1. C (space group No. 194), dilute Nb solute: ML-r2SCAN+rVV10 solution enthalpy referenced to the pure solute element 4.8 eV
2. Li2ZnMo3S8 (space group No. 186), (10-10) surface plane: ML-r2SCAN+U surface formation energy 1.0 J m⁻²
3. trigonal Ta2N(10-10)/rhombohedral BaSnF6(11-20): ML-r2SCAN+rVV10 (remark: this method failed a lab check) ideal work of separation 2.4 J m⁻²
4. ZnAlAsSe (space group No. 31): ML-DD-RSH-CAM with spin-orbit coupling estimated VBM–CBM gap 2.7 eV
5. Cd(0001) on top of scheelite-structured BaWO4(001): ML-r2SCAN+rVV10 with HSE06 band edges electron barrier height 1.9 eV
6. Sr3Al4Si2 (space group C2/m): ML-r2SCAN formation energy from the elements -0.4 eV per atom
7. TaNbO5 (space group No. 14): ML-r2SCAN κL (avg., isotopically pure, 300 K, r2SCAN-BTE) 5 W/m·K
8. melt-quenched amorphous GaSiSbS (atomic ratio Ga:Si:Sb:S = 11:21:28:40): ML-r2SCAN+D3 (remark: a learned potential made the glass) estimated band gap Eg excluding band-tail states 1.5 eV
9. melt-quenched amorphous Zn16.7Sn14.8W5.6O63: ML-r2SCAN with HSE06's shift (remark: a learned potential made the glass; this method failed a lab check) estimated Tauc bandgap Eg 3.2 eV
10. TiN(001) on top of cubic perovskite-structured KMgF3(110): ML-r2SCAN+rVV10 with HSE06 band edges electron barrier height 2.0 eV
11. EuGa3(BO3)4 (space group No. 15): ML-r2SCAN and HSE06 ε(0) 12
12. Sc3TlGa4O12 (space group No. 36): ML-r2SCAN ion-clamped dielectric constant (r²SCAN) 4.4
13. melt-quenched amorphous SiAsTeS (atomic ratio Si:As:Te:S = 6:33:48:13): ML-HSE06 (remark: a learned potential made the glass) estimated band gap Eg excluding band-tail states 1.6 eV
14. SrYAgSe2S (space group No. 63), T = 300 K: ML-r2SCAN lattice thermal conductivity without isotope scattering 1.6 W/m·K
15. Hf3Au3SbAs2 (space group No. 6): ML-r2SCAN estimated VBM–CBM gap 0.0 eV
16. Li4CuGa2 (space group No. 166): ML-r2SCAN, quasi-harmonic to first order αV/3 at 300 K (r2SCAN) 29 10⁻⁶/K
17. YCo3Si2 (space group No. 66): ML-r2SCAN+rVV10 formation energy from the elements -0.6 eV per atom
18. amorphous Sb53In30B17 oxide: ML-r2SCAN+rVV10 (remark: a learned potential made the glass) density ρ 5.8 g/cm³
19. Sc2(TeO3)2(TeO4) (space group No. 14), Te vacancy (VTe): ML-r2SCAN with HSE06 band edges (remark: further charges may be stable) (-/0) charge transition level above the VBM 1.8 eV
20. La2ReC2 (space group Pnma): ML-r2SCAN+rVV10 bulk modulus 102 GPa
21. KSbCl2F4 (space group P42/m): ML-r2SCAN hole effective mass mh* 11 m₀
22. BaThSnN5 (space group No. 129), neutral N vacancy (VN), at the N-rich extreme: ML-r2SCAN ΔEf 0.0 eV
23. Zr3WN5 (space group Pnma): ML-r2SCAN formation energy from the elements -1.5 eV per atom
24. Cs3Y2BiSe6 (space group C2/c), Sn on Bi's site: ML-r2SCAN+rVV10 with HSE06 band edges (remark: further charges may be stable) (0/+) charge transition level above the VBM 1.0 eV
25. TiSi2(010) [Cmcm]/cubic BaZrO3(100): ML-r2SCAN+rVV10 (remark: this method failed a lab check) ideal work of separation 1.7 J m⁻²
26. NaTl3Cr2O8 (space group P-3m1): ML-r2SCAN bulk modulus 36 GPa
27. amorphous Se74La26 oxide: ML-r2SCAN (remark: a learned potential made the glass) energy of formation (E_form) -2.0 eV per atom
28. Zr5Ge3 on top of β-Ga2O3(001): ML-r2SCAN with HSE06 band edges (remark: this method failed a lab check) electron barrier height 0.0 eV
29. Ga0.125Al0.875N–Al0.9375In0.0625N heterointerface grown on AlN(10−10): ML-HSE06+SOC (remark: this method failed a lab check) band offset VBM(Al0.875Ga0.125N) − VBM(In0.0625Al0.9375N) -0.1 eV
30. orthorhombic LaBO3(100)/cubic Si(110) heterointerface: ML-r2SCAN+rVV10 with HSE06 band edges band offset VBM(LaBO3) − VBM(Si) -3.9 eV
31. Sr2Gd2Mn2Ga2Mo3O20 (space group Fmm2): ML-HSE06 estimated VBM–CBM gap 2.5 eV
32. Ta5Al3 (space group No. 140), Al and Ta on each other's sites, charge: 0: ML-r2SCAN site-exchange energy for two neighboring atoms 1.3 eV